# ML estimates for materials that may not exist (not first-principles results)

Within ML-r2SCAN+rVV10, SnAgLaTeSe2 in Cmcm is found to have a predicted band gap Eg of 1.15 eV.
Sn2GeTe3 in Immm was studied in ML-HSE06, where its predicted band gap Eg equals 0.17 eV.
β-Al1.5In0.5O3/β-AlIn0.5Ga0.5O3 on β-AlGaO3(−201) was studied in an ML model of a dielectric-dependent hybrid + spin-orbit coupling (remark: this method failed a lab check), where its electron barrier from the first layer into the second layer equals -0.74 eV.
PtCu2Si3 in P63/mmc was studied in ML-r2SCAN, quasi-harmonic to first order, where its average linear CTE at 300 K (r2SCAN) equals 11.7 ×10⁻⁶ K⁻¹.
the Pd(110) (Fm-3m)/BN(0001) (P63/mmc) interface was studied in ML-r2SCAN+rVV10 (remark: this method failed a lab check), where its work of separation equals 0.73 J/m².
Co3Hf on amorphous SiO2 was studied in ML-r2SCAN (remark: a learned potential made the glass; this method failed a lab check), where its effective metal work function equals 3.99 eV.
CsSbO2F2 in Pc was studied in ML-PBEsol, where its modulus of rigidity equals 22.6 GPa.
Within ML-r2SCAN with HSE06 band edges, V_Bi in In4Bi2Te9 in P-3c1 (under the most favorable growth conditions for the defect) (remark: further charges may be stable) is found to have a formation energy ΔEf with the Fermi level at the center of the bandgap of 0.65 eV.
CaEuO2H2Cl2 in P3m1 was studied in ML-r2SCAN, where its predicted band gap Eg equals 0.58 eV.
Within ML-r2SCAN+rVV10, HfSc2Rb3Te6 in C2/m is found to have an enthalpy of formation of -1.32 eV/atom.
F dissolved in Co (hcp) at 900 K was studied in ML-r2SCAN, where its free energy of solute segregation to grain boundaries equals -1.09 eV.
CsZn2BO3Cl2 in R32 was studied in ML-r2SCANh, where its static dielectric constant equals 4.82.
Within ML-r2SCAN, In5Co2Y in Immm is found to have a plasma energy ħω_p of 2.64 eV.
The (10-12) facet of WY2B6 in P63/mmc was studied in ML-r2SCAN, where its work function Φ equals 3.58 eV.
Within ML-r2SCAN with HSE06's shift, amorphous Zn54Ge28W18 oxide (remark: a learned potential made the glass; this method failed a lab check) is found to have a predicted E_Tauc of 4.01 eV.
Within ML-PBEsol + spin-orbit coupling, Bi7Ni8U8As in Cmmm is found to have a ρ(300 K) of 182 μΩ cm.